Note: every value here is a machine-learned estimate of the named method's result; none was calculated or measured. Some random noise has been added.

For the complex binding energy (isolated defects minus complex) for neutral pair from neutral constituents of a Ru–Sb defect pair (Ru_La–Sb_La) in hexagonal La2O3, ML-estimated HSE06 yields about 0.9 eV.
At the ML-estimated r2SCAN level, the interface segregation energy for the FeB4/SiGe(001) heterointerface hosting a single Li interstitial (remark: an idealized interface) is -0.9 eV.
The ML-estimated r2SCAN+rVV10 value of the work of separation after relaxation for Pt(001) on thortveitite-structured Y2Si2O7(110) with 11.3 Cl atoms per square nanometre where the two meet (remark: this method failed a lab check: a work of adhesion's change between two substrates) is 0.4 J m⁻².
With ML-estimated r2SCAN+rVV10, the interfacial work of separation for the Hf(0001)/FeSi-structured CoSi(001) interface after the addition of 1.3e15 atoms/cm² of O (remark: this method has passed no lab check, and failed one on pairs that react) is 2.3 J m⁻².
The entry for W-terminated CuAl2-structured W2B(001) coated with Bi(0001), with Mg at a dose of 4.9e14 cm^-2 at the boundary (remark: not checked against measurements) records the ML-estimated r2SCAN interfacial work of separation (both surfaces relaxed, impurity retained by the one that binds it more strongly) as 1.9 J m⁻².
As for interstitial Ni located at the Si(001)/Ni3Ge (Cu3Au type) boundary (remark: an idealized interface), the bulk-to-interface segregation energy with ML-estimated r2SCAN comes out at about -1.46 eV.
For the segregation energy per dopant atom of a single Be atom replacing Ge at the interface of Y5Si3 on Ge(001) (remark: an idealized interface), ML-estimated r2SCAN yields -0.67 eV.
Using ML-estimated r2SCAN, we find that the work of separation (relaxed separated slabs minus the joined interface, per unit area, with the impurity on its preferred side) for Ag(111) on anti-rutile-structured Ti2N(101) with Cl at 6.2 atoms per nm² where the two meet (remark: not checked against measurements) is 0.1 J m⁻².
